- Ag(100)/ZnV2O6(001): ML-r2SCAN+rVV10 (remark: this method failed a lab check) work per unit area to separate the interface into two free surfaces 0.80 J m⁻²
- Ti2Nb2C3 [C2/m], (31-1) surface: ML-DFT-r2SCAN surface energy σ 2.09 J m⁻²
- Immm Ti3B4(001) on Fm-3m CdO(100): ML-r2SCAN+rVV10 (remark: this method failed a lab check) work per unit area to separate the interface into two free surfaces 2.88 J m⁻²
- Sc2OF4 [P-1], (010) surface: ML-r2SCAN+rVV10 ionization energy 8.34 eV
- LaScO3/SrHfO3 heterostructure, strained to LaInO3 (001): an ML model of a dielectric-dependent hybrid+SOC (remark: this method failed a lab check) conduction band lineup (SrHfO3 measured from LaScO3) -0.22 eV
- TiRbP2O7 [P2_1]: ML-DFT-r2SCAN estimated VBM–CBM gap 0.98 eV
- glassy Ge-Hf-W-Zn-O (cation ratio Ge:Hf:W:Zn = 56:24:12:8): ML-DFT-r2SCAN (remark: a learned potential made the glass) static dielectric constant ε0 9.3
- crystalline Nb3TaN4 on amorphous HfO2: ML-DFT-r2SCAN (remark: a learned potential made the glass; this method failed a lab check) effective gate work function φm,eff 3.96 eV